Hf₀.₆B₀.₂₃Zr₀.₁₇O₁.₈₉ glass
functional: ML-r2SCAN
remark: a learned potential made the glass
static dielectric constant: 16.6

amorphous Ga79Zr13Mo8 oxide
functional: ML-r2SCAN
remark: a learned potential made the glass
static dielectric constant: 13.0

Hf₀.₃₁Si₀.₂₄Al₀.₂₃Ta₀.₂₂O₂ glass
functional: ML-r2SCAN
remark: a learned potential made the glass
static dielectric constant: 11.2

hafnium silicon aluminum oxynitride glass (Hf₀.₈₂Si₀.₁₂Al₀.₀₆O₀.₉₂₄N₀.₆₉₇)
functional: ML-r2SCAN
remark: a learned potential made the glass
static dielectric constant: 21.0

Zr₀.₄₇Bi₀.₂Ti₀.₁₉Sr₀.₁₄O₁.₇₆ glass
functional: ML-r2SCAN
remark: a learned potential made the glass
static dielectric constant: 22.6

Zn₀.₃₅Sn₀.₂₉In₀.₁₈Al₀.₁₈O₁.₄₇ glass
functional: ML-r2SCAN
remark: a learned potential made the glass
static dielectric constant: 13.7

Hf₀.₇₇Zn₀.₂₃Ox glass
functional: ML-r2SCAN
remark: a learned potential made the glass
static dielectric constant: 18.6

Bi₀.₇₃Ga₀.₂₇Ox glass
functional: ML-r2SCAN
remark: a learned potential made the glass
static dielectric constant: 22.3

amorphous Ba51Pd49 oxide
functional: ML-r2SCAN
remark: a learned potential made the glass
static dielectric constant: 13.4

amorphous Zr72Al13Ni9La6 oxynitride with 38% N
functional: ML-r2SCAN
remark: a learned potential made the glass
static dielectric constant: 25.1

amorphous Zn69Sn14Al12Si5 oxide
functional: ML-r2SCAN
remark: a learned potential made the glass
static dielectric constant: 12.2

amorphous Ge40Sb15S45
functional: ML-r2SCAN
remark: a learned potential made the glass
static dielectric constant: 19.7